ML-r2SCAN+rVV10 with HSE06 band edges predicts that CuAu(101) on MgF2(100) (rutile structure) has an electron injection barrier of 2.98 eV.
ML-DFT-r2SCAN gives Ca2Mg4NiSe7 [R-3m] a hole effective mass mh* of 1.19 m_e.
ML-RPBE predicts that the (0001) FeCoGe2 surface [R3m] has a ΔE_H (RPBE) of -0.28 eV.
ML-RPBE predicts that the (0001) Y166 surface [P6/mmm] has a ΔE_O (RPBE) of -0.44 eV.
ML-r2SCAN+rVV10 predicts that Fe and Si on each other's sites in CaFeSi [P4/nmm] (charge: 0) has a ΔE for site exchange of a nearby atom pair of 2.79 eV.
ML-DFT-HSE06 gives KCeAuS4 [P2_1] an optical dielectric constant of 6.71.
ML-DFT-r2SCAN gives Ga3Si3Ag8PdRh [R3m] a predicted bandgap of 0.00 eV.
ML-r2SCAN+rVV10 gives melt-quenched amorphous SnSiOx (Sn:Si = 62:38) (remark: a learned potential made the glass) a modulus of elasticity of 89 GPa.
ML-DFT-r2SCAN predicts that LaPt2 deposited on ZnTe(110) has an interface energy of 0.02 J m-2.
ML-r2SCAN+rVV10 predicts that ThP(100) [Fm-3m] covered by Co(110) [Fm-3m], coincidence cell 2 (remark: this method failed a lab check) has a work of separation (WoS) of 2.80 J m-2.
ML-DFT-r2SCAN gives a dilute Cr solute in elemental gallium [I4_1/amd] an E_sol relative to the pure solute element of 0.33 eV.
ML-r2SCAN with HSE06 band edges gives a Gd_Cu center in sinnerite (Cu6As4S9) (in the growth that favours it most) (remark: further charges may be stable) a defect formation energy at mid-gap of 2.44 eV.
ML-r2SCAN with HSE06's shift gives melt-quenched amorphous Sn0.75Zn0.13Ge0.12O1.87 (remark: a learned potential made the glass; this method failed a lab check) a predicted Tauc band gap of 2.28 eV.
ML-DFT-HSE06 gives amorphous Ge43Si10Sb7S40 (remark: a learned potential made the glass) a predicted bandgap energy with band tails omitted of 1.81 eV.
ML-r2SCAN+rVV10 gives NaYS2(0001) [R-3m] covered by TbAs(100) [Fm-3m] (remark: this method failed a lab check) a work of separation (WoS) of 0.41 J m-2.
ML-r2SCAN+rVV10 gives Fm-3m ThP(100) on P63/mmc Zr(0001) (remark: this method failed a lab check) a work of separation (WoS) of 2.50 J m-2.
ML-DFT-r2SCAN predicts that melt-quenched amorphous Si0.58La0.38Ta0.04O1.83 (remark: a learned potential made the glass) has a predicted bandgap with tail states of 4.49 eV.
ML-DFT-r2SCAN predicts that a V_N⁰ center in Zn2HfTiN4 [Pc] (N-rich) has an energy of formation of 3.40 eV.
ML-DFT-r2SCAN gives La2IrMn3Ge4 [P-4m2] a bulk modulus B of 93 GPa.
ML-r2SCAN+rVV10 with HSE06 band edges gives W(110) on top of SnO2(100) an electron injection barrier of -0.46 eV.
ML-r2SCAN+rVV10 gives BaWO4(001) [I4_1/a] covered by MgAl2O4(110) [Fd-3m] (remark: this method failed a lab check) a work of separation (WoS) of 1.40 J m-2.
ML-r2SCAN+rVV10 gives KGeICl2 [Cm] an electron effective mass of 0.28 m_e.
ML-HSE06+D3 predicts that LiPCa [P6_3/mmc] has a predicted bandgap of 1.73 eV.
ML-r2SCAN+rVV10 predicts that Os(0001) on top of IrO2(110) (remark: this method failed a lab check) has an interfacial cleavage energy of 2.78 J m-2.
ML-r2SCAN+U+rVV10 predicts that Rb2MnCoI2Br4 [Pmm2] has a predicted bandgap of 1.82 eV.
ML-DFT-r2SCAN gives La3Ni2Sn4 [C2/m] a formation energy of -0.72 eV per atom.
ML-DFT-r2SCAN predicts that TiSn5 [Cmmm] has a predicted bandgap of 0.00 eV.
ML-r2SCAN with HSE06 band edges gives NiSi2 deposited on β-Ga2O3(010) (remark: this method failed a lab check) an electron injection barrier of 0.40 eV.
ML-r2SCAN+rVV10 predicts that Sr4Zr3Ti3As8N [P-4] has a formation energy of -1.26 eV per atom.
ML-DFT-r2SCAN gives CaAg10As2 [Immm] a bulk modulus B of 83 GPa.
ML-DFT-r2SCAN gives a V_O⁰ center in Cr4SbO4(PO4)3 [P-4m2] (O-rich) an energy of formation of 2.73 eV.
ML-r2SCAN+rVV10 predicts that SnSiS4 [P21/c] has a predicted bandgap of 1.87 eV.